ML-r2SCAN gives Ti3Lu4Y2O15 (P2_1, No. 4) a bulk modulus of 173 GPa.

ML-PBEsol predicts that Ag4Au3La (P4/mmm, No. 123) has a bulk modulus of 105 GPa.

ML-HSE06 gives Rh4Ag8SeS7F4 (P-3m1, No. 164) an electronic permittivity of 8.7.

ML-r2SCAN predicts that a neutral Al vacancy (V_Al) in Al3Ga4MgCa2 (P-4m2, No. 115) (aluminum-rich environment) has a formation energy of 0.84 eV.

ML-r2SCAN predicts that Al3GaFe9H2Rh3 (Fm-3m, No. 225) has a bulk modulus of 170 GPa.

ML-r2SCAN gives melt-quenched amorphous Co61Ta22Ti17 (remark: a learned potential made the glass; the modulus is about 15% above a fully relaxed glass's) a Young's modulus of 150 GPa.

ML-r2SCAN predicts that TiHf2P4 (P2_1/m, No. 11) has a formation energy of -1.13 eV/atom.

ML-r²SCAN+rVV10 with HSE06 band edges predicts that 1L-GaSe in contact with PtTe (remark: this method failed a lab check) has an electron barrier of 1.36 eV.

ML-r²SCAN+rVV10 with HSE06 band edges predicts that a Ni-for-Mo substitution (Ni_Mo) in ordered W0.5Mo0.5S2 (Cmm2, No. 35) (remark: further charges may be stable) has a transition level above valence band (+1/0) of 0.09 eV.

ML-r2SCAN gives the SrNb–a-HfO2 interface (remark: a learned potential made the glass; this method failed a lab check) an effective work function of 3.24 eV.

ML-r²SCAN+rVV10 gives Cd3Zn3BaSb2Te10 (I4mm, No. 107) a mean electron effective mass of 0.258 m_e.

ML-r2SCAN predicts that RhW3Ta4 (Pmmm, No. 47) has a shear modulus of 98 GPa.